Surrogate-model predictions

compound  symmetry  case  functional  remark  result
monoclinic HfO2  P21/c  complex of C on the O site and a Na interstitial  ML-predicted HSE06  -  pair binding energy at total charge +7 -1 eV
monoclinic ZrO2  P21/c  F atom at an interstitial site beside a Si_O substitution  ML-predicted HSE06  shallow levels aren't counted  location of ε(0/-1) above the valence band edge 3.25 eV